- magnesium manganese nitride MgMnN₂ (R-3m), (10-110)-oriented surface, from the bulk band edges: ML-HSE06 ionization potential (IP) 5.02 eV
- manganese sulfide MnS (P6₃mc), (10-10)-oriented surface, from the bulk band edges: ML-HSE06 ionization potential (IP) 6.99 eV
- SrV₃Co₃PtO₁₂ (C2/m), (101)-oriented surface, from the bulk band edges: ML-HSE06 ionization potential (IP) 6.36 eV
- K2PdS2 (Immm), (010) surface, from the bulk band edges: ML-HSE06 ionization potential (IP) 5.96 eV
- TiPbC₅O₈ (I4₁md), (101)-oriented surface, from the bulk band edges: ML-HSE06 ionization potential (IP) 7.49 eV
- PbBPO₅ (P3₁21), (11-23)-oriented surface, from the bulk band edges: ML-r2SCAN+rVV10 ionization potential (IP) 7.69 eV
- Cd₂BeSe₂S (Cmc2₁), (100)-oriented surface, from the bulk band edges: ML-r2SCAN+rVV10 ionization potential (IP) 6.12 eV
- CrOF (P4/nmm), (112)-oriented surface, from the bulk band edges: ML-HSE06 ionization potential (IP) 7.56 eV
- LaInPO (R-3m), (01-15)-oriented surface, from the bulk band edges: ML-HSE06 ionization potential (IP) 4.38 eV
- CoAsP (P21), (20-1) surface, from the bulk band edges: ML-HSE06 ionization potential (IP) 5.42 eV
- lanthanum indium gallium nitride La₃InGa₂N₆ (Cc), (010)-oriented surface, from the bulk band edges: ML-HSE06 ionization potential (IP) 3.82 eV
- Zr2In3AsS5O2 (Pmn21), (110) surface, from the bulk band edges: ML-HSE06 ionization potential (IP) 6.04 eV
- Ba2Ga2Se5 (Pbca), (100) surface, from the bulk band edges: ML-r2SCAN ionization potential (IP) 4.96 eV
- BeZnSi2As4 (I-42m), (100) surface, from the bulk band edges: ML-HSE06 ionization potential (IP) 5.23 eV
- Sr₄La₂HfTl₂Se₁₂ (P1), (10-1)-oriented surface, from the bulk band edges: ML-HSE06 ionization potential (IP) 5.29 eV
- rubidium potassium gold antimonide Rb₂KAu₃Sb₂ (R-3m), (0001)-oriented surface, from the bulk band edges: ML-r2SCAN+rVV10 ionization potential (IP) 2.86 eV